| Crystal | Symmetry | System | Theory | Remark | Result |
|---|---|---|---|---|---|
| amorphous In82Zn10Ge8 oxide | - | - | ML-r2SCAN+rVV10 | a learned potential made the glass | formation energy -1.8 eV/atom |
| Y2Mg24Sc | P-4m2 | - | ML-r²SCAN | - | energy of formation 0.0 eV/atom |
| Y in the Ti matrix (T = 500 K) | - | - | ML-r²SCAN | - | free energy of segregation to grain boundaries -0.3 eV |
| Cr2(PO4)N | Pna21 | - | ML-r2SCAN+U and HSE06 | - | electronic permittivity 3.8 |
| Bi2CaO4 | P4/ncc | - | ML-r²SCAN | - | mean electron mass 0.7 m_e |
| amorphous Si63Y29Ti8 oxynitride with 28% N | - | - | ML-HSE | a learned potential made the glass | estimated gap with tail states 3.6 eV |
| monolayer MoSe2 on Ni(111) | - | - | ML-r2SCAN+rVV10 | - | unrelaxed work of separation 1.2 J/m² |
| C9H12N2O5 | P21 | - | ML-r2SCAN+rVV10 | without LO-TO splitting | top optical phonon 3394 cm-1 |
| 1L GaSe in contact with PtTe | - | - | ML-r2SCAN+rVV10 with HSE06 band edges | this method failed a lab check | electron barrier 1.4 eV |
| Cu2Ni4Te2Pb3O15 | P-1 | calculated at 300 K | ML-r2SCAN+U | - | isotopically pure lattice thermal conductivity 1.8 W/(m K) |
| amorphous Pb22Hf18Se60 | - | - | ML-r2SCAN+rVV10 | a learned potential made the glass | density 7.6 g/cm³ |
| AgMnIO6 | P312 | - | ML-r2SCAN+U | without LO-TO splitting | top optical phonon 673 cm-1 |
| a-Si0.9Er0.1O1.95 deposited on 1L WS2 | - | - | ML-r2SCAN with hybrid band edges | a learned potential made the glass; this method failed a lab check; 4f levels left out | electron barrier 2.6 eV |
| Zn0.5Cd0.5S/In0.25Al0.4375Ga0.3125As0.875P0.125 on GaAs(110) | - | - | ML-HSE06 + spin-orbit coupling | this method failed a lab check | electron barrier from the first layer into the second 0.5 eV |
| Fe(110) coating on SnO2(101) (rutile type) | - | - | ML-r2SCAN+rVV10 | this method failed a lab check | work of separation 3.0 J/m² |
| CsNaF2 | C2/c | (001) surface, from the bulk band edges | ML-r²SCAN | - | ionization energy 6.3 eV |
| Pm-3m MgAg(110) on I222 Ag2BaSnSe4(100) | - | - | ML-r2SCAN+rVV10 with HSE06 band edges | this method failed a lab check | electron barrier 0.7 eV |
| cubic Co3O4(111) deposited on tetragonal NiF2(110), fit 4 | - | - | ML-r2SCAN+rVV10 with HSE06 band edges | - | valence offset (film less substrate) 1.9 eV |
| Ba2InGa3(010) | Fmmm | - | ML-r²SCAN | - | work function 1.9 eV |
| Rh | P63/mmc | dilute Ag impurity | ML-r²SCAN | - | heat of solution from its element 1.1 eV |
| orthorhombic Y3Ge5(010) with a cubic ScAs(100) overlayer | - | - | ML-r2SCAN+rVV10 | this method failed a lab check | work of separation 1.2 J/m² |
| Al6TeS12 | P-1 | (100) surface | ML-r²SCAN | - | surface energy 0.2 J/m2 |
| amorphous Si-Zr-Al-O (cation ratio Si:Zr:Al = 42:32:26) | - | - | ML-r²SCAN | a learned potential made the glass | static dielectric constant 9 |
| amorphous SiO2/HfO2 with a dipole layer of Ge oxide | - | - | ML-r²SCAN | a learned potential made the glass; this method failed a lab check; the HfO2 is largely crystalline | threshold shift -0.06 V |
| cubic BeSe(100) deposited on tetragonal CuGaSe2(110) | - | - | ML-r2SCAN+rVV10 with HSE06 band edges | - | valence offset (film less substrate) -0.7 eV |
| stannite-type Cu2CdSnTe4 | - | F_{Te} center, defect formation energy minimized over growth conditions | ML-r2SCAN+rVV10 with HSE06 band edges | further charges may be stable | formation energy with Fermi level in mid gap 1.7 eV |
| CaYIr2Al | Imm2 | - | ML-r²SCAN | - | plasma frequency 3.9 eV |
| Rb2WO4 | I4/mmm | - | ML-HSE | - | estimated band gap 3.1 eV |
| PbZr0.5Ti0.5O3/Ba0.5Sr0.5HfO3 heterojunction on KTa0.5Sb0.5O3(001) | - | - | an ML model of a dielectric-dependent hybrid + spin-orbit coupling | this method failed a lab check | electron barrier from the first layer into the second 1.5 eV |
| Sn5Cu2Sb | I4/mcm | - | ML-r²SCAN | - | plasma frequency 5.6 eV |
| La4Zr6N4O3 | P3m1 | - | ML-r²SCAN | - | energy of formation -1.9 eV/atom |
| hexagonal Ho(10-10)/hexagonal Al5C3N(0001) interface | - | - | ML-r2SCAN+rVV10 with HSE06 band edges | this method failed a lab check; 4f levels left out | electron barrier 0.4 eV |